Machine-learning estimates, not calculations

crystal & symmetry & case & theory & remark & (+1/0) CTL above the VBM [eV] \\
\hline
polar orthorhombic hafnium oxide & Pca2$_{1}$, #29 & Ti$_\text{Hf}$-Li$_\text{Hf}$ & estimated HSE & shallow levels aren't counted & 0.74 \\